formula	symmetry	theory	remark	result
In₀.₃₇₅Ga₀.₆₂₅P–AlAs₀.₆₈₇₅P₀.₃₁₂₅ heterointerface, (110) orientation, at the in-plane lattice constant of GaAs	-	ML-HSE06 + spin-orbit coupling	this method failed a lab check	electron barrier from the first layer into the second -0.2 eV
amorphous Ir70B18Hf12 oxynitride with 68% N	-	ML-r2SCAN+rVV10	a learned potential made the glass	formation energy -0.8 eV/atom
ordered NaBr₀.₅Cl₀.₅	P4/mmm, #123	ML-r²SCAN	-	electronic permittivity by r2SCAN 2.6
Ag₁₀Co₃Sc₄Mg₂₁	P2₁/m, #11	ML-r²SCAN	-	plasma frequency 2.8 eV
Cmcm BaZnOS(110) on R-3m Ca2PI(10-14)	-	ML-r2SCAN+rVV10 with HSE06 band edges	-	valence offset (film less substrate) -0.7 eV
C₅H₁₄AsNO₄(111̄) surface	P2₁, #4	ML-r2SCAN+rVV10	-	surface energy 0.2 J/m2
Sb(0001)/LiF(001) interface	-	ML-r2SCAN+rVV10	this method failed a lab check	work of separation 0.2 J/m²
GaAs₀.₃₁₂₅Sb₀.₆₈₇₅–In₀.₆₈₇₅Ga₀.₃₁₂₅As₀.₃₇₅Sb₀.₆₂₅ heterointerface, (001) orientation, at the in-plane lattice constant of GaP	-	ML-HSE06 + spin-orbit coupling	this method failed a lab check	hole barrier from the first layer into the second -0.1 eV